Source of all values: a machine-learned model estimating the named method's output, not calculations or measurements. Some random noise has been added.

The table lists the ML-predicted HSE incremental binding energy (separate cluster and interstitial minus the combined complex, all neutral) for a complex of one vacancy and two S on adjoining lattice sites in diamond cubic Si (Fd-3m) after capturing interstitial Mn as about 2.09 eV.
[ML-predicted HSE] The E_b for neutral defects (positive if bound) for interstitial F next to interstitial Zn in zinc blende Si0.5Ge0.5 (an ordered alloy) is 1.1 eV.
Next is lanthanum on a lattice site neighboring aluminum in an interstitial position (La$_\text{Si}$–Al$_\text{i}$) in diamond cubic elemental silicon, where ML-predicted HSE puts the E$_{b}$ for neutral pair from neutral constituents (energy released on pairing) at 2.9 eV.
What does ML-predicted HSE give for the E$_b$ for neutral pair from neutral constituents (positive means attraction) of the $\mathrm{B_{Ge}}$–$\mathrm{As_{Si}}$ pair in zinc-blende SiGe (an ordered alloy)? 1.0 eV.
Based on ML-predicted HSE, the binding energy E$_b$ for neutral pair from neutral constituents (positive = bound) for a Pd–Zr defect pair (Pd$_{\mathrm{Si}}$–Zr$_{\mathrm{Si}}$) in zinc-blende SiGe (#216, ordered alloy phase) is estimated at about 1.1 eV.
Method: ML-predicted HSE; property: trap binding energy (last interstitial only, all species neutral, positive if trapped); structure: an extra Mo atom between lattice sites trapped by a vacancy with two Se on neighbouring lattice sites in diamond cubic Si (Fd-3m, No. 227); value: 2.2 eV.
Modelling Be on Ge's site next to P on Si's site in zinc-blende SiGe (F-43m, an ordered alloy) with ML-predicted HSE, one finds that the association energy for neutral pair from neutral constituents (isolated defects minus complex) is 2.1 eV.
The short answer is that the ML-predicted HSE binding energy (positive if they attract) (between neutral defects) for a complex of a F atom occupying a Ge lattice site and a F atom occupying a Ge lattice site in zinc-blende Si$_{0.5}$Ge$_{0.5}$ (chemically ordered alloy) is about 1.8 eV.
